Rough figures, taken from calculations and perturbed at random

formula & space group & case & theory & remark & result \\
\hline
SiC & P63mc & interstitially diffusing La [+3], 4H & approximate r2SCAN & - & diffusion barrier (within the (0 0 1) plane) 2.45 eV \\
monoclinic HfO2 & - & vacancy on the O sublattice and S occupying one O site side by side & approximate HSE06 & a level of S_O–v_O may be missing & binding energy (positive if they attract) (S_O(+2) + v_O(+2) → S_O–v_O(+4)) 0.65 eV \\
diamond cubic Si & - & interstitial H atom paired with a single Sn atom replacing Si at nearest-neighbour distance & approximate HSE06 & - & binding energy (Fermi level at the valence band's top) -0.08 eV \\
β-Ga2O3 & - & Li on Ga's site next to N on O's site & approximate HSE06 & - & binding energy of the pair in charge state +3 4.35 eV \\
bulk 2H-WSe2 & - & nitrogen replacing a selenium atom next to the tungsten vacancy & approximate HSE06 & - & binding energy (positive if they attract) (N_Se(-1) + v_W(-2) → N_Se–v_W(-3)) -0.75 eV \\
θ-Al2O3 & - & complex of F at an O site and F on the O site & approximate HSE06 & - & transition level above valence band (+2/0) 5 eV \\
wurtzite GaN & P63mc & As occupying one N site next to Ca at a site normally held by Ga & approximate HSE06 & As_N–Ca_Ga(+4) can rearrange into a lower defect; As_N–Ca_Ga(+4) may not be converged; As_N–Ca_Ga can rearrange into a lower defect; the host may rearrange around As_N–Ca_Ga(+4) & association energy for As_N(+1) + Ca_Ga(+1) + 2 h⁺ → As_N–Ca_Ga(+4) 1.36 eV \\
tetragonal SrTiO3 & - & Nb on Ti's site next to interstitial H & approximate HSE06 & sensitive to the host's soft mode; the perfect host can distort, which the reference lacks & binding energy (positive if they attract) (Nb_Ti(+1) + H_i(+1) → Nb_Ti–H_i(+2)) -0.36 eV \\
MgO & Fm-3m & Sc on Mg's site next to Ti on Mg's site & approximate HSE06 & - & +1/0 level relative to the VBM 5.76 eV \\
Si3N4 & P63/m & Zr_int carrying total charge +2, β-phase, unpaired electrons: 2 & approximate r2SCAN & - & migration enthalpy (along [0 0 1]) 0.78 eV \\
Hf0.5Zr0.5O2 in hafnia's polar orthorhombic form, with Hf and Zr in alternate (001) planes & - & Ti_Hf-Y_Zr pair & approximate HSE06 & the host may rearrange around Ti_Hf–Y_Zr(+1) & binding energy (positive if they attract) (Ti_Hf(+1) + Y_Zr(0) → Ti_Hf–Y_Zr(+1)) 0.48 eV \\
wurtzite AlN & P63mc & C in place of one N atom paired with Ti in place of one Al atom & approximate HSE06 & at or just beyond a band edge in HSE06 & CBM-referenced depth of ε(-1/-2) -0.02 eV \\
monoclinic ZrO2 & P21/c & Zr vacancy beside a vacant O site & approximate HSE06 & v_Zr can rearrange into a lower defect & binding energy associated with v_O(+2) + v_Zr(-4) → v_O–v_Zr(-2) 2.82 eV \\